Properties predicted by machine learning for possibly hypothetical materials (not simulated directly)

| compound | symmetry | method | remark | result |
|---|---|---|---|---|
| Co₈IrAs₂ | C2/m | ML-r2SCAN | - | daylight through a 10 nm film 20 % |
| Mg₅P₃H(10-11) slab | P6₃/mcm | ML-r2SCAN | - | tensile surface stress averaged over directions -0.1 N/m |
| Mo₁₉FePt₄₀ | C222 | ML-r2SCAN | - | density 17 g/cm³ |
| Na₂SrNpBr₈ | P2/m | ML-r²SCAN+rVV10 shifted to the HSE06 gap | - | refractive index at long wavelengths 1.8 |
| Ca₂CoGa₃ | Pmm2 | ML-r²SCAN+rVV10 | - | largest atomic moment 1.6 μB |
| Ca₄SnBi₄ | P3m1 | ML-r2SCAN | - | universal anisotropy index 0.8 |
| CaSe | Cmcm | ML-r2SCAN | - | vibrational free energy (50 K) 27 meV/atom |
| NbO/Cd₂SeTe (001) metal-semiconductor junction | - | ML-r²SCAN with HSE06 band edges | this method failed a lab check | hole barrier 1.0 eV |